# ML estimates for real and hypothetical materials (not calculations)

Compound; Space group; System; Functional; Result
KLiAl4Sn2Hg2Te11; P-1; temperature: 300; ML-r2SCAN+rVV10; mean lattice thermal conductivity with one isotope of each element at 300 K by the Boltzmann equation in r2SCAN 0.37 W/(m K)
Zn2FeSbO6; P21/c, No. 14; at T = 300 K; ML-r2SCAN+U; isotopically pure lattice thermal conductivity 4.5 W/(m K)
NaBaB3O6; P21/c, No. 14; -; ML-DFT (r2SCAN); mean lattice thermal conductivity with one isotope of each element at 300 K by the Boltzmann equation in r2SCAN 1.46 W/(m K)
BaMg4Te4S; P213, No. 198; -; ML-DFT (r2SCAN); mean lattice thermal conductivity with one isotope of each element at 300 K by the Boltzmann equation in r2SCAN 1.06 W/(m K)
Cs4RbAu5; I4/m, No. 87; -; ML-DFT (r2SCAN); mean lattice thermal conductivity with one isotope of each element at 300 K by the Boltzmann equation in r2SCAN 0.39 W/(m K)
CsScCl4; P21/c, No. 14; temperature: 300; ML-DFT (r2SCAN); mean lattice thermal conductivity with one isotope of each element at 300 K by the Boltzmann equation in r2SCAN 0.38 W/(m K)
PbCaO2; Pbca, No. 61; temperature: 300; ML-DFT (r2SCAN); mean lattice thermal conductivity with one isotope of each element at 300 K by the Boltzmann equation in r2SCAN 1.94 W/(m K)
Na3Mg2NpS6; C2/m, No. 12; -; ML-r2SCAN+rVV10; mean lattice thermal conductivity with one isotope of each element at 300 K by the Boltzmann equation in r2SCAN 2.74 W/(m K)